Learned estimates of DFT results for possibly hypothetical materials.

ML-r²SCAN run on Zn7P10 in Fdd2 finished: cohesive energy = 2.8 eV/atom
ML-r²SCAN run on orthorhombic Gd11Al20ScO48 in F222, #22 finished: cohesive energy = 6.8 eV/atom
ML-r²SCAN run on trigonal HgMo2Te4 in P-3m1, #164 finished: cohesive energy = 3.3 eV/atom
ML-r²SCAN run on orthorhombic Sr5Au6In in Immm, #71 finished: cohesive energy = 3.4 eV/atom
ML-r2SCAN+rVV10 run on orthorhombic Cs3AsS4 in Pnma, #62 finished: cohesive energy = 3.3 eV/atom
ML-r²SCAN run on Sc3O in Immm finished: cohesive energy = 5.3 eV/atom
ML-r²SCAN run on triclinic Be8Al8RuSi7N24 in P1, #1 finished: cohesive energy = 5.8 eV/atom
ML-r2SCAN+rVV10 run on triclinic BaZnBiSb3 in P1, #1 finished: cohesive energy = 2.9 eV/atom
ML-r²SCAN run on cubic Zn7Ga in Fm-3m, #225 finished: cohesive energy = 1.7 eV/atom
ML-r²SCAN run on hexagonal Nb2Zn3Ga in P6_3/mmc, #194 finished: cohesive energy = 3.6 eV/atom
ML-r2SCAN+rVV10 run on trigonal KSrYBr6 in P-31c, #163 finished: cohesive energy = 4.0 eV/atom
ML-r²SCAN run on LaScGe6Pb2 in P3121 finished: cohesive energy = 4.0 eV/atom
ML-r²SCAN run on Sr2NiRh3Sb4 in P-4m2 finished: cohesive energy = 4.2 eV/atom
ML-r²SCAN run on Zr13Pd11Ga2Pb13 in R3 finished: cohesive energy = 4.7 eV/atom
ML-r²SCAN run on orthorhombic HfFe5Zn7 in Imm2, #44 finished: cohesive energy = 3.2 eV/atom
ML-r²SCAN run on cubic Co2PdGe in F-43m, #216 finished: cohesive energy = 4.4 eV/atom
ML-r²SCAN run on tetragonal Mn2Si2O7 in P4_12_12, #92 finished: cohesive energy = 5.8 eV/atom
ML-r²SCAN run on tetragonal Fe5Ge2Rh in I422, #97 finished: cohesive energy = 4.6 eV/atom
ML-r²SCAN run on rhombohedral Sc4CoPtNi2 in R-3m, #166 finished: cohesive energy = 5.1 eV/atom
ML-r²SCAN run on Ti14AuSb in P-6m2 finished: cohesive energy = 4.6 eV/atom
ML-r²SCAN run on Ba2Ag4In3Ga in P-4m2 finished: cohesive energy = 2.9 eV/atom
ML-r²SCAN run on orthorhombic Zn2Au9Be in Cmcm, #63 finished: cohesive energy = 3.2 eV/atom
ML-r²SCAN run on monoclinic KBaSbO4 in P2_1, #4 finished: cohesive energy = 4.5 eV/atom
ML-r2SCAN+rVV10 run on hexagonal Ni5Ge in P-62m, #189 finished: cohesive energy = 4.8 eV/atom